Within ML-DFT (r2SCAN), amorphous Al47Si36Y17 oxynitride with 15% N (remark: a learned potential made the glass) is found to have a static dielectric constant of 9.
non-crystalline Sn0.37Ge0.25Te0.25Sb0.13 was studied in ML-DFT (r2SCAN) (remark: a learned potential made the glass), where its static dielectric constant equals 38.
Within ML-DFT (r2SCAN), non-crystalline Ta0.72B0.28O2.22 (remark: a learned potential made the glass) is found to have a static dielectric constant of 14.
non-crystalline Hf0.81Pb0.19O1.81 was studied in ML-DFT (r2SCAN) (remark: a learned potential made the glass), where its static dielectric constant equals 20.
non-crystalline aluminum silicon oxynitride (Si/(Al+Si) = 0.44, N/(N+O) = 0.4) was studied in ML-DFT (r2SCAN) (remark: a learned potential made the glass), where its static dielectric constant equals 8.
Within ML-DFT (r2SCAN), non-crystalline Si0.39Mg0.24Al0.24Ta0.13O1.7 (remark: a learned potential made the glass) is found to have a static dielectric constant of 8.
Within ML-DFT (r2SCAN), non-crystalline Sn0.68Zr0.26La0.06O1.97 (remark: a learned potential made the glass) is found to have a static dielectric constant of 17.
Within ML-DFT (r2SCAN), amorphous Si65Hf35 oxide (remark: a learned potential made the glass) is found to have a static dielectric constant of 6.9.